Compound, Theory, Remark, W_sep [J/m2]
NiAl(110)/MoO2(−101), ML-r²SCAN+rVV10, this method failed a lab check, 1.43
Pb(111)/MoB2(10−14), ML-r²SCAN+rVV10, this method failed a lab check, 1.63
Ni(111) on Ta2Si(101) (CuAl2 structure), ML-r²SCAN+rVV10, this method failed a lab check, 4.69
Au(001)/Al2SiO5(101), ML-r²SCAN+rVV10, this method failed a lab check, 0.61
Be(0001)/MoC(10−10), ML-r²SCAN+rVV10, this method failed a lab check, 3.92
RuAl(110)/Ca-terminated CaZrO3(010), ML-r²SCAN+rVV10, this method failed a lab check, 1.22
Hf(0001)/AlF3(11−20), ML-r²SCAN+rVV10, this method failed a lab check, 1.18
Ru(0001)/Ti2N(111), ML-r²SCAN+rVV10, this method failed a lab check, 4.12
Sn(100)/PdCoO2(01−12), ML-r²SCAN+rVV10, this method failed a lab check, 1.43
Fe(110)/Ti-terminated Ti2SnC(0001), ML-r²SCAN+rVV10, this method failed a lab check, 4.76
TiAl(101)/CaTiO3(001), ML-r²SCAN+rVV10, this method failed a lab check, 1.91
Ba(110)/Ti-terminated TiB2(0001), ML-r²SCAN+rVV10, this method failed a lab check, 1.90
TiN(001)/Mo-terminated MoC(0001), ML-r²SCAN+rVV10, this method failed a lab check, 2.71
Cu(111) on Hf-ended SrHfO3(010) (orthorhombic perovskite structure), ML-r²SCAN+rVV10, this method failed a lab check, 1.17
TiAl(101)/CoSi2(110), ML-r²SCAN+rVV10, this method failed a lab check, 3.78
Ir(001) on Hf-ended HfB2(0001) (aluminium diboride structure), ML-r²SCAN+rVV10, this method failed a lab check, 6.57
Hf(0001)/LiGaO2(100), ML-r²SCAN+rVV10, this method failed a lab check, 3.32
TiN(001)/B-terminated MgB2(0001), ML-r²SCAN+rVV10, this method failed a lab check, 2.97
Ni(111) on BaO(001) (rock salt structure), ML-r²SCAN+rVV10, this method failed a lab check, 1.01
Ir(111)/BeAl2O4(101), ML-r²SCAN+rVV10, this method failed a lab check, 1.27
TiN(001)/MgGa2O4(001), ML-r²SCAN+rVV10, this method failed a lab check, 1.25
Ni(001)/BaSO4(001), ML-r²SCAN+rVV10, this method failed a lab check, 0.63
CuZn(110)/W-terminated WC(0001), ML-r²SCAN+rVV10, this method failed a lab check, 3.98
Ba(110) on NbSi2(0001) (C40 structure), ML-r²SCAN+rVV10, this method failed a lab check, 1.73